Machine-learning estimates (not first-principles results):

[ML-r²SCAN] BaSr14Mg [Amm2]: cohesive energy = 1.8 eV/atom
[ML-r²SCAN] TiTcTe2 [P63mc]: cohesive energy = 4.3 eV/atom
[ML-r²SCAN] CaAg4P2 [Cmmm]: cohesive energy = 3.2 eV/atom
[ML-r²SCAN] CuNi30Pd24Pb24Au [Cm]: cohesive energy = 3.9 eV/atom